Learned estimates of DFT results for real and hypothetical materials (not calculations).

ML-r2SCAN+rVV10 run on Cs2Se2 [P-62m] finished: mean electron mass = 0.49 m_e
ML-r2SCAN with HSE06 band edges run on Cs2TiO3 [Cmcm], V on Ti's site (remark: further charges may be stable) finished: transition level above valence band (+1/0) = 3.12 eV